Estimates for ideal, clean interfaces

We ran surrogate r2SCAN+rVV10 on P-3m1 ThCu2P2(0001) on P63/mmc MoTe2(0001) and found that its work of interfacial separation is 0.51 J/m^2.